Estimates, from a fitted model

K2Pd0.8Pt0.2Cl6? ML-estimated refractive index is 2.0.
K6Br4O (R-3c)? ML-estimated refractive index is 1.5.
Ba2ErNbO6? ML-estimated refractive index is 2.2.
Sr2ZnGe3N4? ML-estimated refractive index is 2.6.
GaKS2? ML-estimated refractive index is 2.1.
Zn3In6Sn2S16? ML-estimated refractive index is 2.6.